crystal, symmetry, method, result
GaMg2SbO6, R3, ML-DFT-HSE06, crystal density 5.42 g cm⁻³
Mn9SrBa7C2S6O15, P-1, ML-DFT-r2SCAN, estimated volume deformation potential of the band gap aV 0.66 eV
hafnium chromium tungsten sulfide Hf9CrWS19, Cm, ML-r2SCAN+rVV10, net magnetization 0.002 μB per atom
CuAs2Pt12, P-6m2, ML-DFT-r2SCAN, K/μ 5.64